Estimates, from a fitted model

Columns: ML-estimated band gap [eV]; ML-estimated energy of formation [eV/atom]; ML-estimated θ_D [K]; ML-estimated bulk modulus B [GPa]
Cu1.827Ag0.203Zn1.04Ge0.66Si0.31Se4 | 1.53 -0.45 260 67
TiCo0.94Zn0.06O3 | 2.23 -2.5 570 186
Zn5.2Cs2Cd0.8S7 | 3.43 -1.1 250 40.4
Ga0.9In0.1As0.173Sb0.827 (No. 216) | 0.61 -0.22 270 59
GaN0.9Sb0.1 | 1.86 -0.55 550 169
S2Er2O9 | 7.77 -2.7 390 83
Cs0.9Rb0.1AgCl2 (No. 63) | 4.05 -1.5 140 20.5
Zn0.94Mg0.06Cr2Se4 | 1.32 -0.79 270 76
Cu2PtSnSe4 | 0.86 -0.35 220 65
S2Ag2B11O25 | 2.28 -2.1 430 46.3
Hg2NCl | 2.21 -0.09 140 43.7
LiC6O3N0.9Br0.1H6S | 3.09 -0.48 310 15.0
In2GePbSe6 | 1.64 -0.51 170 31.4
ZnNa2SnS4 | 2.59 -1.0 230 30.1
Na3Ca9Bi7Te12Se9 | 0.71 -1.1 190 37.2
K1.8Cs0.2Cd3Te4 | 2.22 -0.77 140 19.9